Within ML-DFT (r2SCAN), ZrO2 with a CaAu overlayer (remark: a learned potential made the glass; this method failed a lab check) is found to have a metal gate effective work function of 3.57 eV.